amorphous Sb86La14 oxide by ML-r²SCAN (remark: a learned potential made the glass) -> formation energy -1.99 eV/atom
cubic ZrW2(100)/orthorhombic BiTaO4(010) interface by ML-r2SCAN+rVV10 with HSE06 band edges (remark: this method failed a lab check) -> electron barrier 0.92 eV